These calculated values have been blurred a little, so none is exact.

In the case of vacancy-mediated tantalum diffusion on the aluminum sublattice in Al, the vacancy formation energy (VFE) from approximate DFT-r2SCAN is 1.05 eV.
Based on approximate DFT-r2SCAN, the vacancy formation energy (VFE) for vacancy-mediated tantalum diffusion on the titanium sublattice in hcp Ti (P6_3/mmc) is estimated at 2.50 eV.
In the approximate DFT-r2SCAN description of Sn migration by the vacancy mechanism in Ru (P63/mmc, hcp, on Ru's site, paired with a vacancy of Ru), the vacancy formation energy (VFE) is about 2.7 eV.
Within approximate DFT-r2SCAN, the vacancy formation energy (VFE) for Ag migration by the vacancy mechanism in Nb (Im-3m, bcc, on Nb's site, paired with a vacancy of Nb) comes to about 2.8 eV.
For vacancy-mediated silver diffusion on the nickel sublattice in Ni, the vacancy formation energy (VFE) expected from approximate DFT-r2SCAN is 1.37 eV.
In approximate DFT-r2SCAN, the vacancy formation energy (VFE) associated with vacancy-mediated palladium diffusion on the silver sublattice in Ag is about 0.93 eV.
If you need the vacancy formation energy (VFE) for vacancy-mediated manganese diffusion on the iridium sublattice in Ir, approximate DFT-r2SCAN gives 1.8 eV.
For a system consisting of Mn migration by the vacancy mechanism in Ni (Fm-3m, fcc, on Ni's site, paired with a vacancy of Ni), the approximate DFT-r2SCAN vacancy formation energy (VFE) is 1.28 eV.
